Surrogate-model predictions

Within ML-estimated HSE06, one La atom in place of a host Zr atom and the Te-on-O substitution side by side in monoclinic ZrO2 (remark: shallow levels aren't counted) is found to have a +1/-1 charge-state transition energy above the VBM of 2.15 eV.